crystal & space group & theory & result \\
\hline
GaZrRh$_{2}$(101) slab & I4/mmm & ML-DFT (r2SCAN) & adsorption energy E$_{ads}$ of F at the r2SCAN level -1.83 eV \\
Zn$_{2}$CdGe$_{3}$As$_{2}$P$_{4}$(102) slab & I$\bar{4}$2d & ML-DFT (r2SCAN) & adsorption energy E$_{ads}$ of F at the r2SCAN level -0.69 eV \\
Co$_{3}$NdS$_{4}$(211) slab & Pm$\bar{3}$n & ML-DFT (r2SCAN) & E$_{ads}$ of CO (r2SCAN) -1.45 eV \\
Ba1 Co1 Te3(001) & Pnma & ML-RPBE & CO adsorption energy (RPBE) -0.44 eV \\
Bi$_{2}$Co$_{3}$VTi$_{18}$Hf$_{6}$As$_{6}$(0001) slab & P$\bar{6}$2m & ML-RPBE & DFT (RPBE) adsorption energy for H* -1.18 eV \\
GaMn$_{5}$(010) slab & Cmmm & an ML model of the study of adsorption in HSE06 (starting from r²SCAN's structures) & fluorine adsorption energy calculated with the HSE06 hybrid functional -1.33 eV \\
MnGeTe$_{2}$(10$\bar{1}$10) slab & R$\bar{3}$m & ML-RPBE & DFT (RPBE) adsorption energy for H* 0.71 eV \\
Au$_{4}$Mg$_{3}$Ca(102) slab & P4/mmm & an ML model of the study of adsorption in HSE06 (starting from r²SCAN's structures) & ΔE$_{ads}$(OH) at the HSE06 level -1.20 eV \\